Surrogate-model predictions for materials that may not exist (not simulated directly)

Compound; Method; Remark; Young's modulus [GPa]
a-Ta0.3P0.08Te0.19Se0.43; ML-r²SCAN+rVV10; a learned potential made the glass; 39
a-Zn0.7Al0.26Sn0.04O1.17; ML-r²SCAN+rVV10; a learned potential made the glass; 102
amorphous Ta75Lu14Co11 oxide; ML-r²SCAN+rVV10; a learned potential made the glass; 94
amorphous Fe69P17W7Nb7; ML-DFT-r2SCAN; "a learned potential made the glass; the modulus is about 15% above a fully relaxed glass's"; 153
a-Ge0.21As0.26Te0.34Se0.19; ML-r²SCAN+rVV10; a learned potential made the glass; 21
a-In0.91Sn0.09O1.54; ML-r²SCAN+rVV10; a learned potential made the glass; 111
a-Si0.62Ge0.38O2; ML-r²SCAN+rVV10; a learned potential made the glass; 58
a-In0.45Al0.2Si0.19W0.16O1.835; ML-r²SCAN+rVV10; a learned potential made the glass; 87